- SrZrTeO6 (P-31c), (11-22) surface: ML-DFT (r2SCAN) ionization potential 6.57 eV
- Cd0.8125Zn0.1875Te/Mg0.25Cd0.75Te heterojunction on a (001) Cd0.8125Mg0.1875Te substrate: ML-HSE06+SOC (remark: this method failed a lab check) electron barrier from the first layer into the second 0.16 eV
- Ag(110)/PtSe2 monolayer contact: ML-r²SCAN+rVV10 with HSE06 band edges (remark: this method failed a lab check) electron barrier 0.70 eV
- P42/mnm TaO2(100)/6H SiC(10-10) interface: ML-r²SCAN+rVV10 with HSE06 band edges (remark: this method failed a lab check) electron barrier 1.42 eV
- Imm2 Cu2SnTe3(010) on C2/m HgCdO2(010): ML-r²SCAN+rVV10 (remark: this method failed a lab check) work of separation 0.60 J/m²
- non-crystalline HfO2-GeO2 (34 mol% GeO2, balance HfO2): ML-r²SCAN+rVV10 (remark: a learned potential made the glass) density 7.62 g/cm³
- YMo19O59 (P1): ML-r²SCAN+U and HSE06 electronic permittivity 4.48
- P63/mmc WSe2(0001)/Imma SiB3(100) interface: ML-r²SCAN+rVV10 with HSE06 band edges valence offset (film less substrate) 0.68 eV
- Sc2O3 (Ia-3), C on O's site: ML-PBE0 (remark: further charges may be stable) transition level above valence band (0/-1) 3.62 eV
- Mg2CrSbS6 (#74): ML-r²SCAN+rVV10 predicted band gap 0.75 eV
- PtGa (20-21) (#194): ML-RPBE surface energy 0.91 J/m²
- non-crystalline HfO2-Al2O3-TeO2 (molar ratio 51.2:22:26.8): ML-r²SCAN with HSE06's shift (remark: a learned potential made the glass; this method failed a lab check) predicted Tauc gap 4.30 eV
- amorphous SiO2/HfO2 stack with an oxide layer whose cations are 75% vanadium and 25% phosphorus: ML-DFT (r2SCAN) (remark: a learned potential made the glass; this method failed a lab check; the HfO2 is largely crystalline) threshold shift -0.303 V
- In2O2 (#1): ML-DFT (r2SCAN) shear modulus 28.8 GPa
- SrMg5Bi4 (#164), Se dopant on a Bi site (Se_Bi), in the growth that favours it most: ML-r²SCAN+rVV10 with HSE06 band edges (remark: further charges may be stable) formation energy with Fermi level in mid gap 0.65 eV
- UCoB2 (102) (#26): ML-RPBE adsorption energy of OH by RPBE -1.51 eV